These calculated values have been blurred a little, so none is exact.

Estimated p-type SBH for Ti2Ga3 on InGaP2(110) (remark: this method failed its lab check) (approximate r²SCAN with HSE06 band edges): about 0.73 eV.
Here the p-type SBH for CuS on 4H-SiC(0001) (remark: this method failed its lab check) is given by approximate r²SCAN with HSE06 band edges as about 2.10 eV.
The approximate r²SCAN with HSE06 band edges functional places the p-type SBH for Li on AlP(110) (remark: this method failed a lab check: a barrier's change between two contacts on one III–V crystal; this method failed a lab check: a barrier's change between two nitrides or other such compounds on Si or Ge) at about 2.26 eV.
What does approximate r²SCAN with HSE06 band edges give for the p-type SBH of AuSn/ZnO(10$\bar{1}$0) (remark: this method failed its lab check)? about 2.5 eV.
